Estimates, from a fitted model

For each compound: ML-estimated resistivity [μΩ cm]; ML-estimated formation enthalpy [eV/atom]
YSiPd is 70 -1.05
HfP (Fm-3m, cubic) is 41.6 -1.44
Au1.7Pt0.3Pb0.951 is 54 -0.07
MoNiC2 is 68 -0.05
Eu2AlAgGe2 is 179 -0.64
Co5Si3Pt4Au3 is 69 -0.32
NaNiP is 67 -0.54
CuV2O4 is 474 -2.15